1. Pm-3m HfRu(111) on P63mc CdSe(11-20): ML-r2SCAN+rVV10 with HSE06 band edges (remark: this method failed a lab check) E_c − E_F at the interface -0.21 eV
2. SrAg5(10-10) deposited on Si3Ge(210) [diamond structure (310)]: ML-r2SCAN+rVV10 with HSE06 band edges (remark: this method failed a lab check) E_c − E_F at the interface 0.55 eV
3. AgSi2TeS3 (#166), (10-11) facet, from the bulk band edges: ML-DFT-HSE06 VBM depth below vacuum 5.74 eV
4. Mg-terminated aluminium diboride-structured MgB2(0001)/Cu3Au(111) interface: ML-r2SCAN+rVV10 (remark: this method failed a lab check) W_sep 2.82 J m-2